| Formula | Space group | Method | Result |
|---|---|---|---|
| rhombohedral Na3Ce3PaS8 (sodium cerium protactinium sulfide) | R-3m | ML-DFT-r2SCAN | electronic part of the relative permittivity at the r²SCAN level 5.16 |
| trigonal SrTiTeO6 | P312 | ML-DFT-r2SCAN | electronic part of the relative permittivity at the r²SCAN level 3.68 |
| tetragonal ordered Mg0.2Zn0.8S | I-4 | ML-r2SCAN and r2SCAN+rVV10 | ε_∞ 5.04 |
| SnN2S2 | Cm | ML-DFT-r2SCAN | electronic part of the relative permittivity at the r²SCAN level 4.64 |
| rhombohedral Na2Sn2O3 (sodium tin oxide) | R-3m | ML-DFT-r2SCAN | ε_∞ 5.18 |
| Ca2PbSi3O9 | P63/m | ML-DFT-r2SCAN | ε_∞ 3.10 |
| monoclinic Na4Ni3Mn(PO4)4 | Pm | ML-HSE06, on the structure from r2SCAN+U | ε_∞ 2.79 |
| hexagonal Hf2ScCu3Pb4O18 | P63/mcm | ML-r2SCANh | ε_∞ 6.68 |
| rhombohedral MnHfO3 (manganese hafnium oxide) | R3c | ML-r2SCAN+U and HSE06 | ε_∞ 4.23 |
| La2BeTe4 | Fd-3m | ML-DFT-r2SCAN | electronic part of the relative permittivity at the r²SCAN level 8.3 |
| Na2O | I41/amd | ML-DFT-r2SCAN | ε_∞ 2.82 |
| hexagonal Nd3UO6F3 | P63/m | ML-DFT-HSE06 | ε_∞ 3.80 |
| triclinic C18H32CuN2O16 | P-1 | ML-r2SCAN and r2SCAN+rVV10 | ε_∞ 2.71 |
| monoclinic Sr2BeN2 (strontium beryllium nitride) | C2/m | ML-DFT-r2SCAN | ε_∞ 4.92 |
| tetragonal cadmium metatantalate | P-4n2 | ML-r2SCAN+U and HSE06 | ε_∞ 4.77 |
| Lu2Zr7UNi7O27 | P212121 | ML-HSE06, on the structure from r2SCAN+U | optical dielectric constant ε_∞ calculated with HSE06 4.58 |